Learned estimates of DFT results for real and hypothetical materials (not calculations).

CdHf6N4 [Cmcm, no. 63] / ML-r2SCAN meta-GGA / minimum plasma energy ħω_p 2.45 eV
Mn2CoPd6 [P-3m1, no. 164] / ML-r2SCAN meta-GGA / minimum plasma energy ħω_p 3.74 eV
Bi2NiGa [P4/mmm, no. 123] / ML-r2SCAN meta-GGA / minimum plasma energy ħω_p 5.23 eV
La12Al4Zn3P [P-42m] / ML-r²SCAN+rVV10 / minimum plasma energy ħω_p 1.31 eV
TiPd6Zn5 [Immm, no. 71] / ML-r2SCAN meta-GGA / minimum plasma energy ħω_p 2.49 eV
Sr2YPd4Sb3 [P-4m2] / ML-r2SCAN meta-GGA / minimum plasma energy ħω_p 2.30 eV
SrCaSn3 [Cmcm] / ML-r2SCAN meta-GGA / minimum plasma energy ħω_p 2.05 eV
Mg24Mn3VRu20 [P-3m1] / ML-r2SCAN meta-GGA / minimum plasma energy ħω_p 2.05 eV